Compound & Functional & Remark & Mass density [g/cc] \\
\hline
amorphous In62Sn23Si13Ga2 oxide & ML-r²SCAN+rVV10 & a learned potential made the glass & 6.23 \\
amorphous Ge8Se86Te6 & ML-r²SCAN+rVV10 & a learned potential made the glass & 4.31 \\
amorphous Al37Si38Ta25 oxide & ML-r²SCAN+rVV10 & a learned potential made the glass & 4.02 \\
a-Ti14Zr11.2La9.8O65 & ML-r²SCAN+rVV10 & a learned potential made the glass & 5.21 \\
a-LaSnSe (atomic ratio La:Sn:Se = 56:21:23) & ML-r²SCAN+rVV10 & a learned potential made the glass & 6.21 \\
a-AsSbSe (atomic ratio As:Sb:Se = 6:23:71) & ML-r²SCAN+rVV10 & a learned potential made the glass & 4.90 \\
a-InTeSe (atomic ratio In:Te:Se = 13:45:42) & ML-r²SCAN+rVV10 & a learned potential made the glass & 5.42 \\
ZrCoTa metallic glass (atomic ratio Zr:Co:Ta = 45:28:27) & ML-r2SCAN & a learned potential made the glass & 9.76 \\
a-Ge13.4In10.9Sn10.9O64.9 & ML-r²SCAN+rVV10 & a learned potential made the glass & 5.87 \\
a-Al27.8Hf6.9La3.9O61.4 & ML-r²SCAN+rVV10 & a learned potential made the glass & 4.95 \\
NiWSiP metallic glass (atomic ratio Ni:W:Si:P = 36:32:10:22) & ML-r2SCAN & a learned potential made the glass & 11.41 \\
a-SiTeSe (atomic ratio Si:Te:Se = 39:8:53) & ML-r²SCAN+rVV10 & a learned potential made the glass & 3.34 \\
a-Al26.4Ta5.6Sc2.6Zr2.6O62.8 & ML-r²SCAN+rVV10 & a learned potential made the glass & 4.50 \\
a-Si26.5Zr8.7B4.4O27.2N33.2 & ML-r²SCAN+rVV10 & a learned potential made the glass & 3.36 \\
a-Si16.7B10.9P6.5O65.9 & ML-r²SCAN+rVV10 & a learned potential made the glass & 2.18 \\
a-In17.2Sn13.1Al7.1O62.6 & ML-r²SCAN+rVV10 & a learned potential made the glass & 6.23 \\
a-PTe (atomic ratio P:Te = 19:81) & ML-r²SCAN+rVV10 & a learned potential made the glass & 5.34 \\
amorphous Al52Lu20Si17Ba11 oxide & ML-r²SCAN+rVV10 & a learned potential made the glass & 4.56 \\
a-Hf21.5Ti10.4Sc1.7O66.4 & ML-r²SCAN+rVV10 & a learned potential made the glass & 7.65 \\
amorphous Fe61Bi39 oxide & ML-r²SCAN+rVV10 & a learned potential made the glass & 7.08 \\
a-Zn20.3Si13.3In7.9O58.6 & ML-r²SCAN+rVV10 & a learned potential made the glass & 4.68 \\
amorphous Ta84Si16 & ML-r2SCAN & a learned potential made the glass & 14.83 \\
Zn$_{0.49}$Si$_{0.24}$W$_{0.18}$In$_{0.09}$O$_{1.645}$ glass & ML-r²SCAN+rVV10 & a learned potential made the glass & 5.18 \\
a-AlAsSbTe (atomic ratio Al:As:Sb:Te = 12:15:12:61) & ML-r²SCAN+rVV10 & a learned potential made the glass & 5.34 \\
Co$_{0.68}$Ta$_{0.09}$Fe$_{0.04}$B$_{0.19}$ glass & ML-r2SCAN & a learned potential made the glass & 9.68 \\
FeCoY metallic glass (atomic ratio Fe:Co:Y = 53:30:17) & ML-r2SCAN & a learned potential made the glass & 7.00 \\
CoNbZrB metallic glass (atomic ratio Co:Nb:Zr:B = 51:12:9:28) & ML-r2SCAN & a learned potential made the glass & 7.90 \\
a-GeSbTe (atomic ratio Ge:Sb:Te = 6:57:37) & ML-r²SCAN+rVV10 & a learned potential made the glass & 5.99 \\
CoNiSi metallic glass (atomic ratio Co:Ni:Si = 64:28:8) & ML-r2SCAN & a learned potential made the glass & 8.56 \\
a-Si26.6B6.7Mg1.8O65 & ML-r²SCAN+rVV10 & a learned potential made the glass & 2.17 \\
a-GeAsTeSe (atomic ratio Ge:As:Te:Se = 34:37:27:2) & ML-r²SCAN+rVV10 & a learned potential made the glass & 5.19 \\
a-La19.8Si12.8Zr4O63.4 & ML-r²SCAN+rVV10 & a learned potential made the glass & 5.10 \\